compound; space group; case; theory; remark; result
amorphous 21.6In2O3-43.2ZnO-13.5Al2O3-21.6TiO2 (mol%); -; -; ML-r2SCAN+rVV10; a learned potential made the glass; mean bond length 2.01 Å
barium bismuth scandium oxide (Ba2BiScO6); P21/c, #14; at T = 300 K; ML-r²SCAN; -; heat capacity weighted anharmonic linewidth percent of frequency 3.6
Bi2OS2; P4/nmm, #129; nitrogen dopant on an oxygen site; ML-r2SCAN+rVV10 with HSE06 band edges; further charges may be stable; transition level below conduction band (+1/0) 1.2 eV
Ag4GaHfInW; Cmcm, #63; -; ML-r²SCAN; -; transverse sound speed 1.9 km/s
C2/c Y2MoO6(100) on Aem2 Bi2TeO5(100); -; -; ML-r2SCAN+rVV10; -; shortest distance across 2.3 Å
Cu3FeGd2O9W2; P-6m2, #187; -; ML-r2SCAN+U; -; magnetic moment 0.00 μB/atom
SrAg2SbPdAu12; C2/m; -; ML-r²SCAN; -; permittivity at 633 nm (ε1) -10
Ag2AlBS4; I-4, #82; -; ML-r²SCAN; -; electron mass (along c) 0.3 m_e